Values estimated by a neural network for materials that may not exist

Compound & Space group & Method & Estimated band gap [eV] \\
\hline
BaGaInTe4 & #1 & ML-HSE06 & 1.6 \\